All values below are estimates from a machine-learned model of what the named method would give, not calculations or measurements. Some random noise has been added.

The entry for a single Cr atom replacing Ge paired with a single Fe atom replacing Ge at nearest-neighbour distance in Ge records the ML-estimated HSE06 pair binding strength (energy by which the neutral pair lies below its separate neutral constituents) as about 1.6 eV.
According to ML-estimated HSE06, the incremental interstitial binding energy for a single H interstitial attached to a vacancy whose nearest neighbours include one B in germanium (remark: all defects neutral) equals 3.1 eV.
We consider Ca on a host lattice site and interstitial Sc in adjacent positions in the Si lattice (remark: all defects neutral), for which the ML-estimated HSE06 defect-pair binding energy is 2.8 eV.
The short answer is that the ML-estimated HSE06 neutral-pair binding energy for Sn at a site normally held by Si next to Sn at a site normally held by Si in Si is -0.2 eV.
The ML-estimated HSE06 prediction for the cumulative binding energy of a complex of one vacancy and one Ge and one P on adjoining lattice sites in silicon (remark: all defects neutral) is 1.9 eV.
If you need the total cluster binding energy for a complex of one vacancy and one Al and two Te on adjoining lattice sites in germanium (remark: all defects neutral), ML-estimated HSE06 gives 5.3 eV.
In this work, the capture energy (drop in energy on adding one neutral interstitial to the neutral cluster) for an interstitial Zr atom held at a vacancy decorated with four Sn on adjacent substitutional sites in Ge at the ML-estimated HSE06 level is 1.6 eV.
With ML-estimated HSE06, the pair binding energy (neutral charge states, negative if unbound) for substitutional Ba on the Ge site and Sc at a site normally held by Ge on neighbouring sites in SiGe, ordered as zinc blende (the real alloy is random) is about 1.88 eV.
At the ML-estimated HSE06 level, the neutral binding energy (referenced to the two isolated neutral defects, positive if pairing is favoured) for Sr substituting for Si directly beside Pt at an interstitial site in SiGe is 2.5 eV.
This section concerns the Zr_i defect next to the C_Ge substitutional defect in SiGe (F-43m), whose binding energy (drop in energy from two distant neutral defects to one neutral pair) in ML-estimated HSE06 is -0.3 eV.
The ML-estimated HSE06 value of the binding energy (separated minus paired, all defects neutral) for a pair of adjacent defects in germanium comprising a single Se atom replacing Ge and Au at an interstitial site is 1.0 eV.
ML-estimated HSE06 | Ni at an interstitial site attached to a dopant-vacancy complex of composition Se3V in silicon (remark: all defects neutral) | incremental interstitial binding energy | about 1.70 eV
In this work, the interstitial binding energy (relative to the existing neutral cluster and a distant neutral interstitial, positive if bound) for silicon containing one Cu atom in an interstitial position attached to a vacancy with four As on neighbouring lattice sites at the ML-estimated HSE06 level is 2.6 eV.
Result for substitutional Zr adjacent to Ti on a host lattice site in Si (Fd-3m), ML-estimated HSE06 level, pair dissociation energy (energy needed to split the neutral pair into isolated neutral defects): 2.25 eV.
Within ML-estimated HSE06, the neutral-pair binding energy (positive when the pair is more stable than its separate neutral parts) for interstitial N next to an extra Mo atom between lattice sites in germanium comes to 2.3 eV.
What does ML-estimated HSE06 give for the neutral-pair binding energy (positive when the pair is more stable than its separate neutral parts) of the V_Si defect adjacent to one vanadium atom in place of a host Ge atom in SiGe? about 2.3 eV.
